At the ML-PBEsol level, BaCaNi2H6 [Fm-3m] shows a resistivity ρ at 300 K of 5.5 μΩ cm.

At the ML-r2SCAN+rVV10 level, amorphous Cr68La32 oxynitride with 25% N (remark: a learned potential made the glass) shows an E-modulus of 89 GPa.